Estimated by a model fitted to DFT

surrogate r2SCAN+rVV10 predicts that hexagonal Zr3Al3C5(0001) with a C11b TaNi2(001) overlayer has an ideal work of separation of 3.42 J m⁻².

surrogate r2SCAN+rVV10 gives tetragonal Dy2O2Te(101) with an α-W(100) overlayer (remark: this method failed a lab check: work of separation) an ideal work of separation of 2.1 J m⁻².

surrogate r2SCAN+rVV10 predicts that hexagonal Co(10-10) with a cubic Ir(111) overlayer has an ideal work of separation of 4.48 J m⁻².

surrogate r2SCAN+rVV10 gives γ-Ca2GeO4(100) with a body-centered cubic Li(100) overlayer (remark: this method failed a lab check: work of separation) an ideal work of separation of 1.08 J m⁻².

surrogate r2SCAN+rVV10 gives trigonal CaMg2N2(0001) with a rhombohedral Ba2PCl(0001) overlayer an ideal work of separation of 0.27 J m⁻².

surrogate r2SCAN+rVV10 predicts that cubic TbHg(100) with a hexagonal PtSb(10-10) overlayer has an ideal work of separation of 2.69 J m⁻².

surrogate r2SCAN+rVV10 predicts that cubic PbTiO3(100) with a tetragonal TaAs(001) overlayer (remark: this method failed a lab check: work of separation) has an ideal work of separation of 2.11 J m⁻².

surrogate r2SCAN+rVV10 predicts that cubic Ag2O(110) with a hexagonal TiSe(10-10) overlayer (remark: this method failed a lab check: work of separation) has an ideal work of separation of 0.97 J m⁻².

surrogate r2SCAN+rVV10 gives hexagonal PtSn(10-10) with an orthorhombic PtSi(011) overlayer an ideal work of separation of 2.36 J m⁻².

surrogate r2SCAN+rVV10 predicts that orthorhombic Ag3PSe4(110) with an orthorhombic VB(111) overlayer (remark: this method failed a lab check: work of separation) has an ideal work of separation of 1.77 J m⁻².

surrogate r2SCAN+rVV10 predicts that the Al(001)/Ta-ended Ta2B(001) interface (remark: this method has passed no lab check, and failed one on pairs that react) has an ideal work of separation of 3.73 J m⁻².

surrogate r2SCAN+rVV10 predicts that orthorhombic inverse perovskite Sr3SiO(010) with an orthorhombic TiSi(210) overlayer (remark: this method failed a lab check: work of separation) has an ideal work of separation of 1.4 J m⁻².